Predictions of a model fitted to DFT:

| compound | functional | remark | electron Schottky barrier [eV] |
|---|---|---|---|
| LaMg3(110)/ZnV2O6(001) stack | ML-r2SCAN+rVV10 with HSE06 band edges | this method failed a lab check | 0.46 |
| YSi(010)/MgSe(100) stack, fit 2 | ML-r2SCAN+rVV10 with HSE06 band edges | this method failed a lab check | 0.11 |